Estimated by a model fitted to DFT

| crystal | functional | remark | work of separation W_sep [J/m2] |
|---|---|---|---|
| Bi₂Se₃(0001) grown on Sc₂O₂S(0001) | surrogate r2SCAN+rVV10 | - | 0.25 |
| YB₄(100) grown on YGe(001) | surrogate r2SCAN+rVV10 | - | 2.01 |
| cubic La(111) grown on ZnAl₂O₄(111) | surrogate r2SCAN+rVV10 | this method failed a lab check: work of separation | 3.32 |
| tetragonal YSi₂(103) grown on Ir(110) | surrogate r2SCAN+rVV10 | - | 4.58 |
| Ca₄P₂O(001) grown on CaSe(100) | surrogate r2SCAN+rVV10 | - | 0.62 |
| Ta₅B₆(010) grown on Ni₂B(101) | surrogate r2SCAN+rVV10 | - | 5.73 |
| O-terminated delafossite-structured PtCoO₂(0001)–Ba(110) interface | surrogate r2SCAN+rVV10 | this method has passed no lab check, and failed one on pairs that react | 4.25 |
| Au(100) grown on Hf₃Te₂(001) | surrogate r2SCAN+rVV10 | - | 0.87 |
| Fm-3m YB12(100) on Pnma HfSi(210) | surrogate r2SCAN+rVV10 | - | 3.45 |
| P21/m Ta2Se3(10-1) on I4/mmm CaO2(001) | surrogate r2SCAN+rVV10 | this method failed a lab check: work of separation | 0.4 |
| Ta₂GaC(0001) grown on YB₄(100) | surrogate r2SCAN+rVV10 | - | 3.05 |
| Al(100) grown on Cr₃Si(100) | surrogate r2SCAN+rVV10 | - | 3.54 |
| Fe(110) on TaC(001) (rock salt structure) | surrogate r2SCAN+rVV10 | this method has passed no lab check, and failed one on pairs that react | 3.38 |
| Pcca BiGaO3(001) on Pm-3m Sr3BiN(100) | surrogate r2SCAN+rVV10 | - | 1.39 |
| Pd(001) on C-ended Ti3AlC(111) (antiperovskite structure) | surrogate r2SCAN+rVV10 | this method has passed no lab check, and failed one on pairs that react | 4.54 |
| Y₅Ge₃(101̄0) grown on body-centered cubic W(110) | surrogate r2SCAN+rVV10 | - | 3.58 |
| β-Co(110) grown on A15 W(111) | surrogate r2SCAN+rVV10 | - | 5.58 |
| Mg(101̄0) grown on CoGe₂(110) | surrogate r2SCAN+rVV10 | - | 1.96 |
| NdOBr(001) grown on TiPtGe(100) | surrogate r2SCAN+rVV10 | - | 0.69 |
| F-43m ScAuSn(110) on F-43m LuNiSb(110) | surrogate r2SCAN+rVV10 | - | 3.31 |
| CrO₂(110) grown on MoP(101̄1) | surrogate r2SCAN+rVV10 | - | 2.42 |
| Fm-3m Pt(111) on Immm CsO(010) | surrogate r2SCAN+rVV10 | this method failed a lab check: work of separation | 0.93 |
| P4/mmm BaNb4O6(001) on Pm-3m SrZrO3(100) | surrogate r2SCAN+rVV10 | this method failed a lab check: work of separation | 2.6 |
| TiB(001) grown on YPt₃(100) | surrogate r2SCAN+rVV10 | - | 4.81 |
| XeF₂(101) grown on MgF₂(101) | surrogate r2SCAN+rVV10 | - | 0.53 |
| Sr₃BiN(110) grown on RbLuSe₂(101̄4) | surrogate r2SCAN+rVV10 | - | 0.47 |
| anti-anatase-structured Mo₂N(101)–Au(001) interface | surrogate r2SCAN+rVV10 | this method has passed no lab check, and failed one on pairs that react | 2.51 |
| Re(0001) on BN(110) (zinc blende structure) | surrogate r2SCAN+rVV10 | this method failed its lab check | 2.41 |
| ThOS(001) grown on BaHCl(001) | surrogate r2SCAN+rVV10 | - | 0.28 |
| Pnma Sr2Ge(010) on I4122 CdAs2(100) | surrogate r2SCAN+rVV10 | - | 1.54 |
| BeSe(110) grown on AgGaTe₂(101) | surrogate r2SCAN+rVV10 | - | 0.28 |
| Bi₃Se₄(0001) grown on ZrS₂(0001) | surrogate r2SCAN+rVV10 | this method failed a lab check: work of separation | 0.27 |